Machine-learning estimates, not calculations

[ML-predicted r2SCAN+rVV10] cubic TiC(100)/monoclinic ZrS3(001) interface (remark: this method failed a lab check: work of separation): interface separation energy = 0.41 J/m2